Machine-learning estimates, not calculations

ML-HSE06 run on gallium nitride, Ga–H defect pair (Gaᵢ–Hᵢ) finished: association energy (energy released on pairing) for (Gaᵢ-Hᵢ)•••• formed from Gaᵢ••• + Hᵢ• = -0.98 eV
ML-HSE06 run on c-indium oxide, Mg–Cr defect pair (Mg_In–Crᵢ) finished: association energy (energy released on pairing) for (Mg_In-Crᵢ)•• formed from Mg_In′ + Crᵢ••• = 1.88 eV